Ba4ScCo3O12 (Cm) was studied in ML-r2SCAN+U, where its hole DOS effective mass equals 4.7 m_0.

Within ML-r2SCAN+rVV10, tetragonal Rb₂US₄ (rubidium uranium sulfide) (I4/mmm, #139) is found to have a hole DOS effective mass of 2.23 m_0.

Within ML-r2SCAN+rVV10, triclinic Sn₃HgSb₇I₇ (P1, #1) is found to have a hole DOS effective mass of 1.15 m_0.

Within ML-r2SCAN+rVV10, orthorhombic KAuThS₃ (potassium gold thorium sulfide) (Cmcm, #63) is found to have a hole DOS effective mass of 2.37 m_0.

Within ML-DFT (r2SCAN), orthorhombic BaSr₂ZnS₄ (barium strontium zinc sulfide) (Cmcm, #63) is found to have a hole DOS effective mass of 1.43 m_0.

Within ML-r2SCAN+U+rVV10, trigonal PbSnCrCl₆ (lead tin chromium chloride) (P312, #149) is found to have a hole DOS effective mass of 2.27 m_0.

Sr10V6O25 (P-6) was studied in ML-r2SCAN+rVV10, where its hole DOS effective mass equals 17.3 m_0.

Within ML-r2SCAN+U, AsSnMoO6 (P42nm) is found to have a hole DOS effective mass of 7.1 m_0.

monoclinic C₁₂H₈IrN₄Se₂ (C2/c, #15) was studied in ML-r2SCAN+rVV10, where its hole DOS effective mass equals 6.1 m_0.

Within ML-r2SCAN+rVV10, triclinic Fe₆H₁₄Cl₄N₂Mg (P-1, #2) is found to have a hole DOS effective mass of 14.8 m_0.

AgCoBrCl3 (P1) was studied in ML-r2SCAN+U+rVV10, where its hole DOS effective mass equals 4.4 m_0.

CuMg2V2O8 (C2/c) was studied in ML-DFT (r2SCAN), where its hole DOS effective mass equals 8.2 m_0.

CsFrTiTe3 (C2/m) was studied in ML-r2SCAN+rVV10, where its hole DOS effective mass equals 2.53 m_0.

Within ML-r2SCAN+U, tetragonal CrIn₂Fe₂RhO₈ (P4₁22, #91) is found to have a hole DOS effective mass of 6.7 m_0.

monoclinic P₂MoO₈ (C2/m, #12) was studied in ML-DFT (r2SCAN), where its hole DOS effective mass equals 8.1 m_0.

trigonal Cs₃HBr₂ (P-3m1, #164) was studied in ML-r2SCAN+rVV10, where its hole DOS effective mass equals 12.4 m_0.

Within ML-r2SCAN+rVV10, cubic BaSrCuSb (barium strontium copper antimonide) (F-43m, #216) is found to have a hole DOS effective mass of 0.87 m_0.

orthorhombic TlH₂VO₃ (Pna2₁, #33) was studied in ML-DFT (r2SCAN), where its hole DOS effective mass equals 3.83 m_0.

Within ML-r2SCAN+rVV10, monoclinic O₁₀H₈Br₂N₂Pd (C2/c, #15) is found to have a hole DOS effective mass of 14.5 m_0.

monoclinic K₂CaZrSi₂O₇F₂ (P2₁/c, #14) was studied in ML-DFT (r2SCAN), where its hole DOS effective mass equals 7.2 m_0.

Sr2GaRhO5 (P21) was studied in ML-r2SCAN+U, where its hole DOS effective mass equals 7.5 m_0.

In2AlP3 (Imm2) was studied in ML-DFT (r2SCAN), where its hole DOS effective mass equals 1.10 m_0.

Within ML-r2SCAN+rVV10, triclinic TlTaBr₆ (thallium tantalum bromide) (P1, #1) is found to have a hole DOS effective mass of 3.70 m_0.

cubic Ba₂GdTaO₆ (barium gadolinium tantalum oxide) (Fm-3m, #225) was studied in ML-DFT (r2SCAN), where its hole DOS effective mass equals 5.2 m_0.

PH18C20N4 (I-42m) was studied in ML-r2SCAN+rVV10, where its hole DOS effective mass equals 8.4 m_0.

triclinic CuHgFe₂Br₈ (copper mercury iron bromide) (P-1, #2) was studied in ML-r2SCAN+U+rVV10, where its hole DOS effective mass equals 5.9 m_0.

monoclinic Cs₂Y₂NpSe₆ (cesium yttrium neptunium selenide) (C2/m, #12) was studied in ML-r2SCAN+rVV10, where its hole DOS effective mass equals 6.1 m_0.

C12H6O4Se4 (P21/c) was studied in ML-r2SCAN+rVV10, where its hole DOS effective mass equals 3.68 m_0.

orthorhombic CsSrPO₄ (P2₁2₁2₁, #19) was studied in ML-DFT (r2SCAN), where its hole DOS effective mass equals 11.8 m_0.

monoclinic K₂NiPt₂O₆ (potassium nickel platinum oxide) (C2/m, #12) was studied in ML-r2SCAN+U, where its hole DOS effective mass equals 11.3 m_0.

monoclinic Y₂Mg₂TeO₆ (C2/m, #12) was studied in ML-r2SCAN+U, where its hole DOS effective mass equals 4.5 m_0.

monoclinic SrCaP₂O₇ (P2₁/c, #14) was studied in ML-DFT (r2SCAN), where its hole DOS effective mass equals 12.2 m_0.